# Neural-network predictions for possibly hypothetical materials

[ML-DFT (r2SCAN)] LaCu2Si2 [I4/mmm, #139], (301) slab: electron work function = 3.70 eV
[ML-r2SCAN+rVV10] amorphous Si54Ge28Se18 (remark: a learned potential made the glass): modulus of elasticity in tension = 79 GPa